Estimates for ideal, clean interfaces

marcasite-type NiSb2 (010) on orthorhombic MoO3 (100)
functional: surrogate r2SCAN+rVV10
remark: this method failed a lab check: work of separation
ideal work of separation (W_sep): 0.32 J/m^2

rhombohedral LiPb (10-11) on rhombohedral KBrO3 (11-20)
functional: surrogate r2SCAN+rVV10
remark: this method failed a lab check: work of separation
ideal work of separation (W_sep): 1.01 J/m^2

P63/mmc PtSb(10-10) on I4/mmm MoSi2(101)
functional: surrogate r2SCAN+rVV10
ideal work of separation (W_sep): 2.14 J/m^2

cubic MgS (100) on cubic GaSb (110)
functional: surrogate r2SCAN+rVV10
ideal work of separation (W_sep): 0.24 J/m^2

hexagonal Tb (0001) on cubic TiN (100)
functional: surrogate r2SCAN+rVV10
ideal work of separation (W_sep): 2.4 J/m^2

cubic Mo3Ga (110) on cubic NiAl (111)
functional: surrogate r2SCAN+rVV10
ideal work of separation (W_sep): 4.52 J/m^2

hexagonal LaCu2 (10-10) on orthorhombic Ag3AsS4 (010)
functional: surrogate r2SCAN+rVV10
remark: this method failed a lab check: work of separation
ideal work of separation (W_sep): 2.84 J/m^2

cubic Sc3InN (111) on hexagonal InN (11-20)
functional: surrogate r2SCAN+rVV10
remark: this method failed a lab check: work of separation
ideal work of separation (W_sep): 3.31 J/m^2